Surrogate-model predictions

estimated r2SCAN+rVV10 predicts that a Re(101̄1)/V₂MoO₈(010) stack (remark: this method failed a lab check: work of separation) has a work of separation of 3.48 J m⁻².

estimated r2SCAN+rVV10 gives a Ti₅Se₄(110)/Rh(111) stack a work of separation of 2.55 J m⁻².

estimated r2SCAN+rVV10 gives Fm-3m SrS(100) on Fm-3m Tl2PtCl6(100) a work of separation of 0.32 J m⁻².

estimated r2SCAN+rVV10 gives P4/mmm BaNb4O6(001) on Pbca PdSe2(001) (remark: this method failed a lab check: work of separation) a work of separation of 1.06 J m⁻².